Surrogate-model predictions

| crystal | space group | system | method | remark | E(2-/3-) - E_VBM [eV] |
|---|---|---|---|---|---|
| HfO2 | Pca21 | Lu on Hf's site next to Ti on Hf's site | surrogate HSE06 | shallow levels aren't counted | 5.37 |